{"compound": "Ca6Y2Ga4O15", "space_group": "C2", "system": "neodymium dopant on a calcium site, in the growth that favours it most", "method": "ML-r2SCAN with HSE06 band edges", "remark": "further charges may be stable", "formation energy (E_F = E_g/2) [eV]": -0.75}
{"compound": "Sb2Te3", "space_group": "C2/m", "system": "rhodium dopant on an antimony site, in the growth that favours it most", "method": "ML-r2SCAN+rVV10 with HSE06 band edges", "remark": "further charges may be stable", "formation energy (E_F = E_g/2) [eV]": 0.87}
{"compound": "pure-silica zeolite A (SiO2)", "system": "selenium dopant on a silicon site", "method": "an ML model of the study of a defect (r2SCAN, against HSE06's band edges)", "remark": "further charges may be stable", "energy of formation of the defect with the Fermi energy at the gap centre, in the growth limit that favours it [eV]": 2.06}
{"compound": "HgGa4As4Se", "space_group": "R3m", "system": "oxygen dopant on an arsenic site, in the growth that favours it most", "method": "ML-r2SCAN+rVV10 with HSE06 band edges", "remark": "further charges may be stable", "formation energy (E_F = E_g/2) [eV]": 2.09}
{"compound": "AlVS4", "space_group": "P-1", "system": "Pd on S's site, in the growth that favours it most", "method": "ML-r2SCAN with HSE06 band edges", "remark": "further charges may be stable", "formation energy (E_F = E_g/2) [eV]": 2.12}
{"compound": "ZnAl2Se2S2", "space_group": "Pm", "system": "aluminum self-interstitial, in the growth that favours it most", "method": "ML-r2SCAN with HSE06 band edges", "remark": "further charges may be stable", "formation energy (E_F = E_g/2) [eV]": 2.40}
{"compound": "NaMgScTe3", "space_group": "R3m", "system": "tellurium-on-scandium antisite defect, in the growth that favours it most", "method": "ML-r2SCAN+rVV10 with HSE06 band edges", "remark": "further charges may be stable", "formation energy (E_F = E_g/2) [eV]": 1.57}
{"compound": "Na2ZnGeSe4", "space_group": "I-4", "system": "zinc vacancy, in the growth that favours it most", "method": "ML-r2SCAN+rVV10 with HSE06 band edges", "remark": "further charges may be stable", "formation energy (E_F = E_g/2) [eV]": 0.85}
{"compound": "Mg2ZnS3", "space_group": "Cc", "system": "N on S's site, in the growth that favours it most", "method": "ML-r2SCAN with HSE06 band edges", "remark": "further charges may be stable", "formation energy (E_F = E_g/2) [eV]": 1.78}
{"compound": "LiAgCdSiS4", "space_group": "I-4", "system": "strontium dopant on a silver site", "method": "an ML model of the study of a defect (r2SCAN+rVV10, against HSE06's band edges)", "remark": "further charges may be stable", "energy of formation of the defect with the Fermi energy at the gap centre, in the growth limit that favours it [eV]": 1.54}
{"compound": "MgAl2Sb2O7", "space_group": "R32", "system": "oxygen vacancy, in the growth that favours it most", "method": "ML-r2SCAN with HSE06 band edges", "remark": "further charges may be stable", "formation energy (E_F = E_g/2) [eV]": 2.66}
{"compound": "Ag3SbS4", "space_group": "Pmn21", "system": "protactinium dopant on a sulfur site", "method": "an ML model of the study of a defect (r2SCAN, against HSE06's band edges)", "remark": "further charges may be stable", "energy of formation of the defect with the Fermi energy at the gap centre, in the growth limit that favours it [eV]": 4.23}